Approximate values: calculated results with some random noise added.

We report the approximate DFT-HSE06 complex binding energy (Cl_S⁺¹ + H_i⁺¹ -> (Cl_S–H_i)⁺², energy cost of separating the pair) for the Cl_S-H_i associate in 2H-molybdenum disulfide (P63/mmc) as -0.32 eV.
Approximate DFT-HSE06 complex binding energy (H_i⁻¹ + H_i⁺¹ -> (H_i–H_i)⁰, energy cost of separating the pair) for the H_i-H_i associate in α-quartz silica: 3.44 eV.
Approximate PBE0 complex binding energy (N_O⁻¹ + Ti_Hf⁰ -> (N_O–Ti_Hf)⁻¹, energy cost of separating the pair) for the N_O-Ti_Hf associate in hafnium silicate (HfSiO4) (I41/amd): 0.64 eV.
Density functional theory with approximate DFT-HSE06 puts the complex binding energy (EF at the CBM, energy cost of separating the pair) for Cl on O's site next to Si on Al's site in α-Al2O3 (R-3c) (remark: Cl_O–Si_Al(-2) has rearranged away from the named sites; the host may rearrange around Cl_O–Si_Al(-2); the host may rearrange around Cl_O(-1); some electrons of Si_Al(-3) may be the host's own) at 1.3 eV.
Estimated complex binding energy (EF at the CBM, energy cost of separating the pair) for the C_Si-F_i associate in zinc blende SiGe (alloy in an ordered configuration) (remark: C_Si–F_i(-1) can rearrange into a lower defect; C_Si(0) can rearrange into a lower defect; F_i can rearrange into a lower defect) (approximate DFT-HSE06): about 0.11 eV.
The approximate DFT-HSE06 result for the complex binding energy (EF at the CBM, energy cost of separating the pair) of Ga on Cd's site next to Ga on Cd's site in zinc-blende CdTe (F-43m) is about 0.2 eV.
The value we adopt for the approximate PBE0 complex binding energy (Cl_O⁺³ + Ta_Zr⁺¹ -> (Cl_O–Ta_Zr)⁺⁴, energy cost of separating the pair) of Cl on O's site next to Ta on Zr's site in monoclinic ZrO2 (P21/c) (remark: the host may rearrange around Cl_O(+3)) is about -0.5 eV.
Applied to the Nb_Ti-V_O associate in antiferrodistortive strontium titanate (remark: sensitive to the host's soft mode; the perfect host can distort, which the reference lacks), approximate DFT-r2SCAN gives the complex binding energy (Nb_Ti⁺¹ + V_O⁺² -> (Nb_Ti–V_O)⁺³, energy cost of separating the pair) as -0.40 eV.
With approximate PBE0, the complex binding energy (Nb_Hf⁻¹ + S_O⁻¹ -> (Nb_Hf–S_O)⁻², energy cost of separating the pair) for the Nb_Hf-S_O associate in baddeleyite-type hafnium oxide (remark: some electrons of Nb_Hf–S_O(-2) may be the host's own; a level of Nb_Hf–S_O may be missing) is about 0.90 eV.
